Estimated by a model fitted to DFT

Q: What does ML-predicted r²SCAN+rVV10 give for P-3m1 CaMg₂Bi₂ (0001) with an Im-3m Fe (110) overlayer (remark: this method failed a lab check: work of separation)?
A: The interfacial work of separation is 1.76 J m-2.

Q: What does ML-predicted r²SCAN+rVV10 give for Pm-3m PbTiO₃ (110) with a Pm-3m HoMg (100) overlayer (remark: this method failed a lab check: work of separation)?
A: The interfacial work of separation is 3.51 J m-2.

Q: What does ML-predicted r²SCAN+rVV10 give for Fm-3m RbI (100) with a Pm-3n Nb₃Ge (100) overlayer (remark: this method failed a lab check: work of separation)?
A: The interfacial work of separation is 0.82 J m-2.

Q: What does ML-predicted r²SCAN+rVV10 give for Pm-3m RbCaF₃ (110) with a Pa-3 ZnSe₂ (110) overlayer?
A: The interfacial work of separation is 0.88 J m-2.

Task: estimate the ML-predicted r²SCAN+rVV10 result for the CoSi (001)–Ru (0001) interface (remark: this method has passed no lab check, and failed one on pairs that react).
Answer: interfacial work of separation 4.36 J m-2

Q: What does ML-predicted r²SCAN+rVV10 give for the Mo₂B (101)–Ga (010) interface (remark: this method has passed no lab check, and failed one on pairs that react)?
A: The interfacial work of separation is 3.56 J m-2.

Q: What does ML-predicted r²SCAN+rVV10 give for Cmc2₁ Rb₂Se₃ (010) with a Pa-3 CoS₂ (100) overlayer (remark: this method failed a lab check: work of separation)?
A: The interfacial work of separation is 0.56 J m-2.

Task: estimate the ML-predicted r²SCAN+rVV10 result for P6₃mc GaN (11-20) with a C2/c BiO₂ (100) overlayer.
Answer: interfacial work of separation 1.15 J m-2